Estimates, from a fitted model

For each compound: ML-estimated fusion temperature [kelvins]; ML-estimated formation enthalpy [eV/atom]; ML-estimated shear modulus [GPa]; ML-estimated Debye temperature [K]
K2GeO3S6 = 577 -0.94 10.4 240
Li2HFO = 834 -2.26 24.5 530
Li2CuGeS4 = 1064 -0.89 21.9 350
Rb3PrH6 = 888 -0.41 11.7 220
Ge3Sc3Ru2 = 1936 -0.87 70 380
MnBa2O4 = 1761 -2.68 45.7 340
ErScO3 = 2398 -3.94 91 510